Machine-learning estimates, not calculations

surrogate r2SCAN run on Al2O3, 0 state of the Cu interstitial, θ-phase finished: rate-limiting migration barrier = 0.11 eV
estimated r2SCAN run on ZrO2, Sc_Zr with a neighbouring V_Zr [-5], tetragonal finished: migration barrier = 2.96 eV
estimated HSE06 run on 3C-SiC, Sb on C's site next to interstitial Co finished: energy released by the reaction Sb_C(+1) + Co_i(+2) → Sb_C–Co_i(+3) = -1.02 eV
ML-predicted HSE06 run on beta-Ga2O3 in C2/m, first-neighbour pair formed by a single Sn atom replacing Ga and substitutional Mo on the Ga site (remark: shallow levels aren't counted) finished: transition level above valence band (+4/+3) = 1.01 eV
estimated HSE06 run on diamond cubic Si in Fd-3m, Si interstitial immediately neighbouring an extra Li atom between lattice sites finished: charge-conserving binding energy for Li_i(+1) + Si_i(-1) → Li_i–Si_i(0) = 1.16 eV
estimated HSE06 run on HfZrO4 in Pc, La on Zr's site next to a vacancy of Zr, an ordered alloy finished: energy released by the reaction La_Zr(+1) + v_Zr(0) → La_Zr–v_Zr(+1) = 1.44 eV
surrogate HSE06 run on monoclinic HfO2, F on the O sublattice and Cd substituting for Hf on neighbouring sites (remark: shallow levels aren't counted) finished: 0/-1 thermodynamic level (from VBM) = 0.88 eV
ML-predicted HSE06 run on cubic diamond (C), first-neighbour pair formed by the N_i defect and the As-on-C substitution finished: binding energy of the +2 complex = -0.88 eV
ML-estimated HSE06 run on wurtzite GaN, Ca in place of one Ga atom beside an Ag atom occupying a Ga site finished: association energy for Ag_Ga(+1) + Ca_Ga(0) → Ag_Ga–Ca_Ga(+1) = 0.54 eV
ML-HSE06 run on quartz (SiO2) in P3221, Al on Si's site next to interstitial Li finished: binding energy of the complex formed via Al_Si(0) + Li_i(+1) → Al_Si–Li_i(+1) = 0.27 eV
ML-estimated HSE06 run on crystalline InGaZnO4, with Ga and Zn ordered in rows, single Li interstitial paired with substitutional Na on the Zn site at nearest-neighbour distance (remark: shallow levels aren't counted) finished: E(+1/0) − E_VBM = 0.11 eV
surrogate HSE06 run on bulk hexagonal BN, Al on B's site next to interstitial Ni finished: complex binding energy, Al_B(-2) + Ni_i(0) → Al_B–Ni_i(-2) = 1.34 eV